# ML estimates for known or invented materials (not first-principles results)

With ML-DFT-r2SCAN, we obtain for Y5MnIr4 (P4/mmm, no. 123) a C66 of 44.6 GPa.